ordered In₀.₅Al₀.₅P in #112, C_{P} center, at the chemical potential limit most favorable to the defect
functional: ML-r2SCAN with HSE06 band edges
remark: further charges may be stable
formation energy with Fermi level in mid gap: 1.74 eV

Sr4YSe5 in I4/m
functional: ML-r2SCAN+rVV10
formation energy: -2.30 eV per atom

HfPd₂ in #191, interchange of one Pd atom and one Hf atom, charge: 0
functional: ML-DFT (r2SCAN)
energy to exchange two nearby atoms: 1.95 eV

K₃SmSb₂ in #49
functional: ML-r2SCAN+rVV10
remark: 4f levels left out
predicted band gap: 1.35 eV

Y₀.₅La₀.₅AlO₃/NaSbO₃ heterojunction, (001) orientation, at the in-plane lattice constant of LSAT
functional: an ML model of a dielectric-dependent hybrid with spin–orbit coupling
remark: this method failed a lab check
electron barrier from the first layer into the second: -3.75 eV

Fr₃V₃O₈ in #164, (0001) surface plane, from the bulk band edges
functional: ML-hybrid DFT (HSE06)
ionization energy: 4.06 eV

Ba₃AuAl₄ in #59, (120) surface plane
functional: ML-DFT (r2SCAN)
work function: 2.49 eV

Ac₃BSe₆ in #36, Ac hopping between interstitial positions, ion charge: 2, path: the easiest
functional: ML-r2SCAN on a learned potential's paths
migration barrier: 1.09 eV

Cd₂SiO₅ in #44
functional: ML-DFT (r2SCAN)
remark: without LO-TO splitting
highest zone-center phonon: 1094 cm⁻¹

Si in #227, Cu_{Si} center, at the chemical potential limit most favorable to the defect
functional: ML-r2SCAN with HSE06 band edges
remark: further charges may be stable
formation energy with Fermi level in mid gap: 2.26 eV

NdDy₂P₆Rh₃ in #215, (111) surface plane
functional: ML-BEEF-vdW, on RPBE's structures
adsorption energy of OOH by BEEF-vdW: 2.28 eV

Sr₇Zr(BO₃)₆ in #148, vanadium-for-Zr substitution
functional: ML-hybrid DFT (HSE06)
remark: further charges may be stable
transition level above valence band (0/-1): 2.42 eV

Sc₃PbN in #221
functional: ML-hybrid DFT (HSE06)
predicted band gap: 0.00 eV

PbLuCuS₃ in #63
functional: ML-DFT (r2SCAN)
hole mass: 1.22 m_e

Ca₂MnVO₆ in #14, neutral v_{O} center, in the oxygen-rich limit
functional: ML-DFT (r2SCAN)
formation energy: 3.04 eV

Te₇₃Ge₂₁Ga₆ glass
functional: ML-DFT (r2SCAN)
remark: a learned potential made the glass
static dielectric constant: 26.5

Pt₅InGa in #123
functional: ML-DFT (r2SCAN)
formation energy: -0.44 eV per atom

Mo₃Cu in #223
functional: ML-r2SCAN, quasi-harmonic to first order
mean linear thermal expansion at 300 K by r2SCAN: 6.7 10⁻⁶/K

amorphous Si₀.₈Ho₀.₂O₁.₉ deposited on GaN
functional: ML-r2SCAN with hybrid band edges
remark: a learned potential made the glass; this method failed a lab check; 4f levels left out
electron barrier: 3.54 eV

ZnS0.375Se0.625/AlAs0.125P0.875 on In0.375Al0.625As(001)
functional: ML-HSE06 with spin–orbit coupling
remark: this method failed a lab check
hole barrier from the first layer into the second: -0.29 eV

amorphous Ag12Se88
functional: ML-r2SCAN+rVV10
remark: a learned potential made the glass
density: 4.95 g/cm³

ZrRh₃/diamond (001) Schottky contact
functional: ML-r2SCAN with HSE06 band edges
remark: this method failed a lab check
electron barrier: 4.29 eV

Cd₃O(OH)₄ in #164
functional: ML-DFT (r2SCAN)
shear modulus: 20.8 GPa

Se₇₃As₂₃Si₄ glass
functional: ML-r2SCAN with HSE06's shift
remark: a learned potential made the glass; this method failed a lab check
predicted Tauc gap: 1.58 eV